Formula; Symmetry; Case; Functional; Remark; Result
KNbO3/PbHfO3 on PrScO3(001); -; -; an ML model of a dielectric-dependent hybrid with spin–orbit coupling; this method failed a lab check; hole barrier from the first layer into the second -0.65 eV
Sr2Ca2Zn3; R-3m; (10-17) surface; ML-r2SCAN meta-GGA; -; work function 2.71 eV
amorphous Ge18Si11Se71; -; -; ML-r2SCAN meta-GGA; a learned potential made the glass; static dielectric constant 6.93
(111) C₆H₁₂Cl₂GeSe₂ surface; Cmc2₁; from the bulk band edges; ML-HSE06 hybrid DFT; -; ionization potential 5.33 eV
amorphous SiO₂/HfO₂ with a mixed-oxide dipole layer (75% Ga, 25% Li); -; -; ML-r2SCAN meta-GGA; "a learned potential made the glass; this method failed a lab check; the HfO2 is largely crystalline"; threshold shift -0.296 V
lead tungsten oxide Pb₂W₃O₈; P6₃mc; -; ML-r2SCAN+U; -; bulk modulus 84 GPa
C₁₀H₄N₂S₄; C2; -; ML-r2SCAN+rVV10; -; hole mass 4.3 m_e
CuBe₂BS₄; I4̄; -; ML-HSE06 hybrid DFT; -; formation energy -0.82 eV/atom
Ge₀.₉₀₆₂₅Si₀.₀₉₃₇₅/AlSb₀.₂₅P₀.₇₅ heterojunction, coherently strained to (001)-oriented GaAs; -; -; ML-HSE06 with spin–orbit coupling; this method failed a lab check; electron barrier from the first layer into the second -0.27 eV
SrSnO₃/Na₀.₅K₀.₅NbO₃ heterojunction, coherently strained to (001)-oriented LaScO₃; -; -; an ML model of a dielectric-dependent hybrid with spin–orbit coupling; this method failed a lab check; electron barrier from the first layer into the second -0.66 eV
bismuth potassium hafnium sulfide BiK₂HfS₆; P2₁/c; -; ML-r2SCAN meta-GGA; -; shear modulus 16.7 GPa
Na₄CdSeS₂; P1̄; -; ML-r2SCAN, quasi-harmonic to first order; -; mean linear thermal expansion at 300 K by r2SCAN 25.0 10⁻⁶/K
TaSi₂MoRuAu; Fmmm; -; ML-DFT (PBEsol); -; formation energy -0.38 eV/atom
amorphous SiO₂/HfO₂ with a mixed-oxide dipole layer (75% Ga, 25% Pm); -; -; ML-r2SCAN meta-GGA; "a learned potential made the glass; this method failed a lab check; the HfO2 is largely crystalline"; threshold shift -0.101 V
H2ZnSnSe4; I-42m; Sn vacancy, in the growth that favours it most; ML-r2SCAN with HSE06 band edges; further charges may be stable; formation energy with Fermi level in mid gap 2.29 eV
ML PdS₂ in contact with Td-MoTe₂; -; -; ML-r2SCAN+rVV10; -; unrelaxed work of separation 0.28 J/m²
MgNb2O6; Pbcn; interstitial H; ML-DD-RSH-CAM; further charges may be stable; transition level above valence band (0/-1) 5.51 eV
glassy tungsten-gallium-sulfur (46 at.% W, 7 at.% Ga and 47 at.% S); -; -; ML-r2SCAN meta-GGA; a learned potential made the glass; static dielectric constant 15.9
Ra-Pa-Al-Ir compound RaPa₃Al₅Ir; P3̄m1; (0001) face; ML-r2SCAN meta-GGA; -; surface energy 0.59 J/m2
BaTi₀.₂₅Hf₀.₇₅O₃/LaScO₃ heterojunction, coherently strained to (001)-oriented LaGaO₃; -; -; an ML model of a dielectric-dependent hybrid with spin–orbit coupling; this method failed a lab check; electron barrier from the first layer into the second 1.92 eV
ML PdSe₂ in contact with TiN (100); -; -; ML-r2SCAN+rVV10 with HSE06 band edges; this method failed a lab check; electron barrier 0.66 eV
β-Al1.25In0.25Ga0.5O3/β-Al0.25In0.5Ga1.25O3 on β-Al0.75Ga1.25O3(001); -; -; an ML model of a dielectric-dependent hybrid with spin–orbit coupling; this method failed a lab check; hole barrier from the first layer into the second -0.45 eV
tantalum telluride Ta₂Te₃; I4/mmm; -; ML-r2SCAN meta-GGA; -; bulk modulus 33.4 GPa
BaSnWO6; R-3; -; ML-r2SCAN meta-GGA; -; static dielectric constant 14.5
amorphous SiO2/HfO2 with an oxide layer of 75% Al and 25% Lu; -; -; ML-r2SCAN meta-GGA; "a learned potential made the glass; this method failed a lab check; the HfO2 is largely crystalline"; threshold shift 0.025 V
Al3RuO6; R-3c; -; ML-r2SCAN meta-GGA; -; electronic permittivity by r2SCAN 4.92
yttrium tantalate; P1̄; Y and Ta on each other's sites, charge: 0; ML-r2SCAN meta-GGA; -; energy to exchange two nearby atoms 2.30 eV
scandium hafnium oxide Sc₂Hf₂O₇; Fd3̄m; (331) face; ML-r2SCAN meta-GGA; -; ionization potential 6.23 eV
Cmcm La₃TaO₇ (001)/Pa3̄ PtAs₂ (100) heterointerface; -; -; ML-r2SCAN+rVV10 with HSE06 band edges; -; valence offset (film less substrate) -2.46 eV
P63/mmc AuSn(10-10) on P-421m BaS3(001); -; -; ML-r2SCAN+rVV10 with HSE06 band edges; this method failed a lab check; electron barrier 0.63 eV
glassy Al₂₀.₆Si₁₃.₁Y₃.₇O₆₂.₆; -; -; ML-HSE06 hybrid DFT; a learned potential made the glass; predicted gap with tail states 5.58 eV
KBi(CO₃)₂; C2/c; neutral V_O, O-rich; ML-r2SCAN meta-GGA; -; formation energy 3.93 eV